Output of a DFT surrogate for materials that may not exist

## PtCoO$_{2}$(01$\bar{1}$2) deposited on MgTe(10$\bar{1}$0), lattice match 3
ML-r2SCAN+rVV10 with HSE06 band edges results
remark: this method failed a lab check
E$_{c}$ − E$_{F}$ at the interface: 2.13 eV

## CuAu$_{3}$(111) deposited on InF$_{3}$(0001)
ML-r2SCAN+rVV10 with HSE06 band edges results
remark: this method failed a lab check
E$_{c}$ − E$_{F}$ at the interface: 1.66 eV

## LaPt$_{2}$(110) deposited on LaSF(001), lattice match 2
ML-r2SCAN+rVV10 with HSE06 band edges results
remark: this method failed a lab check
E$_{c}$ − E$_{F}$ at the interface: -0.17 eV

## TiSi$_{2}$(001) [Cmcm] deposited on Bi$_{2}$S$_{3}$(100)
ML-r2SCAN+rVV10 with HSE06 band edges results
remark: this method failed a lab check
E$_{c}$ − E$_{F}$ at the interface: -0.13 eV